amorphous Hf77As23 oxide by ML-r²SCAN+rVV10 (remark: a learned potential made the glass) -> dens. 8.2 g cm⁻³